- Ta3DySe6 (P6322): ML-DFT-r2SCAN (remark: 4f levels left out) estimated band gap 0.64 eV
- Sc6ZnIn2Ru4 (Cmcm): ML-r2SCAN, from the Fermi surface mean plasma frequency 3.20 eV